Learned estimates of DFT results for materials that may not exist (not simulated directly).

non-crystalline silicon-carbon-nitrogen-hydrogen (33 at.% Si, 15 at.% C, 45 at.% N and 7 at.% H, ρ = 2.429 g/cm³) by ML-r2SCAN+rVV10 (remark: a learned potential made the glass) → E 176 GPa
BaSb$_2$F$_{12}$ bilayer by ML-r2SCAN+rVV10 (remark: this method failed a lab check) → work of separation 0.284 J/m2
La$_2$Hf$_2$O$_7$(110) deposited on Si(100), fit 2 by ML-r2SCAN+rVV10 (remark: this method failed a lab check) → work of separation 1.17 J/m2
CuZn(110) on In2O3(01−12) (corundum structure) by ML-r2SCAN+rVV10 (remark: this method failed a lab check) → work of separation 1.62 J/m2
Co(0001)/1L ZrNCl junction by ML-r2SCAN+rVV10 with HSE06 band edges (remark: this method failed a lab check) → electron injection barrier 0.24 eV
non-crystalline Zr$_{0.73}$Zn$_{0.27}$O$_{1.73}$ by ML-r2SCAN with HSE06's shift (remark: a learned potential made the glass; this method failed a lab check) → estimated Tauc band gap 5.02 eV
orthorhombic Cu$_2$MnGeO$_4$ [C222], (101) slab by ML-r2SCAN → E$_{vac}$ − E$_{VBM}$ 4.93 eV
Li on GaAs(001) by ML-r2SCAN → interfacial energy per unit area (γ$_{int}$) -2.67 J/m2
Hf3Tl on amorphous SiO2 by ML-r2SCAN (remark: a learned potential made the glass) → unrelaxed W$_{sep}$ 1.31 J/m2
non-crystalline Al$_{0.54}$Y$_{0.39}$Zr$_{0.07}$O$_{1.53}$ by ML-r2SCAN with HSE06's shift (remark: a learned potential made the glass; this method failed a lab check) → estimated Tauc band gap 5.66 eV
orthorhombic SrLa$_4$Ir [Immm] by ML-r2SCAN → ħω_p 2.13 eV
rhombohedral ReGa$_{31}$Sb$_8$As$_{24}$ [R3m] by ML-evGW0 → estimated bandgap energy 0.73 eV
V in Ru at 700 K by ML-r2SCAN → grain boundary segregation free energy -0.18 eV
P4/nmm BiOF(001) on F-43m ZnS(110), fit 2 by ML-r2SCAN+rVV10 with HSE06 band edges → valence band offset (BiOF relative to ZnS) -2.03 eV
orthorhombic Co$_2$Bi$_3$Te [Pbam] by ML-r2SCAN → formation enthalpy 0.09 eV per atom
monoclinic Ca$_2$FeNbSe$_6$ [P2$_1$/c], (10$\bar{1}$) slab, from the bulk band edges by ML-r2SCAN+U → E$_{vac}$ − E$_{VBM}$ 5.52 eV
AlSb(110) deposited on InN(11$\bar{2}$0) by ML-r2SCAN+rVV10 (remark: this method failed a lab check) → work of separation 1.49 J/m2
tetragonal NbY$_8$ [I4/mmm], (114) slab by ML-PBEsol → WF 3.23 eV
Sr2SnSe4 [P321] by ML-HSE06 → estimated bandgap energy 2.42 eV
ZrMnSb [P4/nmm] by ML-r2SCAN → bulk modulus B 95 GPa
interface of BiScO$_3$ with PbSnO$_3$ grown on SrHf$_{0.5}$Ge$_{0.5}$O$_3$(001) by an ML model of a dielectric-dependent hybrid + SOC (remark: this method failed a lab check) → conduction band offset (PbSnO$_3$ relative to BiScO$_3$) -0.59 eV
Cd(10$\bar{1}$1) deposited on InSe(0001) (P6$_3$/mmc) by ML-r2SCAN+rVV10 (remark: this method failed a lab check) → work of separation 0.36 J/m2
R32 Ga7Te10(01-12) on Pnma Ca3AsN(100) by ML-r2SCAN+rVV10 with HSE06 band edges → valence band offset (Ga$_7$Te$_{10}$ relative to Ca$_3$AsN) -0.60 eV
Pt [Fm-3m], dilute Ru solute by ML-r2SCAN → solution energy relative to the elemental solute -0.08 eV
orthorhombic Y$_{32}$Ga$_7$NiSn$_{24}$ [Pmm2] by ML-r2SCAN → formation enthalpy -0.83 eV per atom
rhombohedral Lu$_3$Cu$_7$AsPd$_5$ [R3] by ML-r2SCAN, quasi-harmonic to first order → direction-averaged linear expansion coefficient α$_L$(300 K) computed with the r2SCAN functional 14.2 10⁻⁶/K
Cu2GaS3 [Cc] by ML-r2SCAN → G 31.1 GPa
cubic K$_3$AgBrF$_9$ [P2$_1$3] by ML-r2SCAN → effective mass of holes 24.3 m₀
Ba(SnO)2(PO4)2·4H2O [P-1] by ML-HSE06 → ε$_∞$ 2.66
non-crystalline Ca$_{0.45}$Si$_{0.3}$Zr$_{0.25}$O$_{1.55}$ by ML-r2SCAN with HSE06's shift (remark: a learned potential made the glass; this method failed a lab check) → estimated Tauc band gap 5.63 eV
cubic TlAg$_3$TiS$_4$ [P$\bar{4}$3m] by ML-r2SCAN+rVV10 → effective mass of holes 0.92 m₀
K3LuV2O8 [P21/m], (100) surface by ML-r2SCAN → E$_{vac}$ − E$_{VBM}$ 5.07 eV